Crystal & Symmetry & System & Method & Remark & Formation energy with Fermi level in mid gap [eV] \\
\hline
SrLaSbTe & R3m & Bi-on-Te substitution (Bi(Te)), in the growth that favours it most & ML-r²SCAN+rVV10 with HSE06 band edges & further charges may be stable & 0.13 \\
Er₂ZnS₄ & Fd3̄m & missing Zn atom (v(Zn)), in the growth that favours it most & ML-r²SCAN+rVV10 with HSE06 band edges & further charges may be stable & 1.74 \\
CuVO3 & R-3 & Ir on Cu's site, in the growth that favours it most & ML-r²SCAN with HSE06 band edges & further charges may be stable & 1.22 \\
PdGeS₃ & C2/m & F-on-S substitution (F(S)), in the growth that favours it most & ML-r²SCAN+rVV10 with HSE06 band edges & further charges may be stable & 1.24 \\
Ag₂CdGeSSe₃ & Cm & missing Cd atom (v(Cd)), in the growth that favours it most & ML-r²SCAN+rVV10 with HSE06 band edges & further charges may be stable & 1.07 \\
ordered Mg₀.₅Zn₀.₅Se & P3m1 & Cl-on-Se substitution (Cl(Se)), in the growth that favours it most & ML-r²SCAN+rVV10 with HSE06 band edges & further charges may be stable & 0.09 \\
MgGa₂Se₂S₂ & R3̄m & H interstitial (Hᵢ), in the growth that favours it most & ML-r²SCAN+rVV10 with HSE06 band edges & further charges may be stable & 1.00 \\
PbGaF₅ & P2₁2₁2₁ & missing Pb atom (v(Pb)), in the growth that favours it most & ML-r²SCAN with HSE06 band edges & further charges may be stable & -0.07 \\